# ML estimates for real and hypothetical materials (not simulated directly)

When Ge/Zn0.8125Cd0.125Mg0.0625Se on Zn0.75Cd0.25Se(001) is calculated with ML-HSE06+SOC (remark: this method failed a lab check), the hole barrier from the first layer into the second is 1.53 eV.

When the In0.5625Al0.0625Ga0.375As–Zn0.5625Mg0.4375S0.125Se0.6875Te0.1875 heterointerface (substrate: Al0.3125Ga0.6875As(001)) is calculated with ML-HSE06+SOC (remark: this method failed a lab check), the hole barrier from the first layer into the second is 1.00 eV.

When the Ga0.6875In0.3125As–In0.8125Al0.1875As0.6875P0.3125 heterointerface (substrate: AlSb(001)) is calculated with ML-HSE06+SOC (remark: this method failed a lab check), the hole barrier from the first layer into the second is 0.33 eV.

When the AlSb–GaSb0.75As0.25 heterointerface (substrate: InP(001)) is calculated with ML-HSE06+SOC (remark: this method failed a lab check), the hole barrier from the first layer into the second is -0.24 eV.

When the GaSb0.625P0.375–Ge0.6875Si0.3125 heterointerface (substrate: GaAs(001)) is calculated with ML-HSE06+SOC (remark: this method failed a lab check), the hole barrier from the first layer into the second is 0.29 eV.

When the In0.0625Al0.9375As0.1875P0.8125–Al0.3125In0.6875P heterointerface (substrate: GaAs(001)) is calculated with ML-HSE06+SOC (remark: this method failed a lab check), the hole barrier from the first layer into the second is -0.21 eV.

When the InP–GaSb0.25As0.75 heterointerface (substrate: GaAs(110)) is calculated with ML-HSE06+SOC (remark: this method failed a lab check), the hole barrier from the first layer into the second is -0.62 eV.

When the InSb0.25As0.75–Al0.75In0.25As heterointerface (substrate: GaSb(110)) is calculated with ML-HSE06+SOC (remark: this method failed a lab check), the hole barrier from the first layer into the second is 0.44 eV.

When Al0.5Ga0.5As0.875Sb0.125/Al0.625Ga0.375As0.4375Sb0.5625 on In0.25Al0.75As(001) is calculated with ML-HSE06+SOC (remark: this method failed a lab check), the hole barrier from the first layer into the second is -0.42 eV.

When the Ge0.28125Si0.71875–Si0.6875Ge0.1875Sn0.125 heterointerface (substrate: Ge(001)) is calculated with ML-HSE06+SOC (remark: this method failed a lab check), the hole barrier from the first layer into the second is -0.06 eV.

When Hg0.5625Zn0.125Mg0.3125Se0.625Te0.375/Cd0.3125Mg0.6875Se0.625Te0.375 on GaSb(001) is calculated with ML-HSE06+SOC (remark: this method failed a lab check), the hole barrier from the first layer into the second is 0.44 eV.

We ran ML-HSE06+SOC on In0.0625Ga0.9375As0.4375P0.5625/Al0.75Ga0.25As on GaAs(001) (remark: this method failed a lab check) and found that its hole barrier from the first layer into the second is 0.25 eV.

When the In0.0625Al0.125Ga0.8125As0.875Sb0.125–AlP0.625As0.375 heterointerface (substrate: GaAs(001)) is calculated with ML-HSE06+SOC (remark: this method failed a lab check), the hole barrier from the first layer into the second is 0.96 eV.

When the Ga0.375Al0.625Sb–AlSb0.75As0.25 heterointerface (substrate: InP(001)) is calculated with ML-HSE06+SOC (remark: this method failed a lab check), the hole barrier from the first layer into the second is 0.40 eV.

We ran ML-HSE06+SOC on the Al0.875Ga0.125As0.625P0.375–In0.125Ga0.875As0.1875Sb0.8125 heterointerface (substrate: GaP(001)) (remark: this method failed a lab check) and found that its hole barrier from the first layer into the second is -1.79 eV.

When In0.6875Al0.3125P0.625Sb0.375/AlAs on InP(001) is calculated with ML-HSE06+SOC (remark: this method failed a lab check), the hole barrier from the first layer into the second is 0.59 eV.